Rough figures, taken from calculations and perturbed at random

Task: estimate the approximate HSE06 result for the Al_Hf-Mg_Hf pair in polar orthorhombic HfO2 (remark: the host may rearrange around Al_Hf–Mg_Hf(-1)).
Answer: location of ε(-1/-3) above the valence band edge 1.6 eV

Q: What does approximate HSE06 give for the P_Ge-V_Ge pair in diamond-cubic Ge [Fd-3m]?
A: The energy released by the reaction P_Ge(+1) + v_Ge(-4) → P_Ge–v_Ge(-3) is 1.36 eV.

Q: What does approximate HSE06 give for the nearest-neighbour pair of an empty Si lattice site and Ga substituting for Si in 4H-SiC (remark: Ga_Si–v_Si(+1) can rearrange into a lower defect; Ga_Si–v_Si(0) can rearrange into a lower defect; Ga_Si–v_Si can rearrange into a lower defect; at or just beyond a band edge in HSE06)?
A: The +1/0 level relative to the VBM is 0.12 eV.

Task: estimate the approximate HSE06 result for Zn migration by the interstitial mechanism in ZrO2 [P21/c] (monoclinic, charge +2).
Answer: long-range migration barrier (within the (1 0 0) plane) 1.44 eV

Q: What does approximate r2SCAN give for Cu in interstitial configuration in the +1 charge state in zinc-blende GaAs?
A: The rate-limiting migration barrier (in all three dimensions) is 0.84 eV.

Task: estimate the approximate HSE06 result for N on B's site next to O on N's site in h-BN [P63/mmc] (remark: some electrons of N_B–O_N(-2) may be the host's own; the host may rearrange around N_B(-1)).
Answer: binding energy for E_F pinned at the conduction band's bottom 4.88 eV

Task: estimate the approximate r2SCAN result for chlorine migration by the vacancy mechanism in TiO2 [P42/mnm] (rutile, on O's site, paired with a vacancy of O, charge +3).
Answer: migration enthalpy (in all three dimensions) 1.43 eV

Q: What does approximate HSE06 give for Mg substituting for Sn in rutile SnO2 (remark: the host may rearrange around Mg_Sn(+1))?
A: The energy of the +1/0 transition above the valence band top is 0.05 eV.

Q: What does approximate HSE06 give for B on Al's site next to Be on Al's site in wurtzite AlN (remark: the host may rearrange around B_Al–Be_Al(+1))?
A: The binding energy of the +1 complex is 0.23 eV.

Task: estimate the approximate HSE06 result for N on the O sublattice as a nearest neighbour of a single Ca atom replacing La in rhombohedral LaAlO3 [R-3c] (remark: the host may rearrange around Ca_La–N_O(+1)).
Answer: location of ε(+1/-1) above the valence band edge 1.36 eV

Q: What does approximate HSE06 give for the Zn_In-H_i complex in zinc-blende InP?
A: The binding energy (positive if they attract) (between neutral defects) is 2.07 eV.

Q: What does approximate HSE06 give for the Au_Si-Sb_Si complex in diamond cubic Si [Fd-3m]?
A: The +1/0 ionization level above the VBM is 0.45 eV.

Task: estimate the approximate HSE06 result for interstitial Li in the +1 charge state in HfZrO4 (ordered ferroelectric).
Answer: diffusion barrier (along [1 0 0]) 1.33 eV

Q: What does approximate r2SCAN meta-GGA give for migration of the vanadium interstitial in bixbyite indium(III) oxide (q=+5)?
A: The 3D migration energy barrier E$_m$ is 1.82 eV.

Q: What does approximate HSE06 give for a copper atom at an interstitial site beside germanium replacing a silicon atom in α-quartz SiO2 (remark: the host may rearrange around Ge_Si–Cu_i(-1))?
A: The +1/-1 level relative to the VBM is 5.22 eV.

Task: estimate the approximate HSE06 result for substitutional Fe on the Ga sublattice beside an As_N substitution in wurtzite GaN [P63mc].
Answer: (+1/0) level measured from the valence band maximum 1.99 eV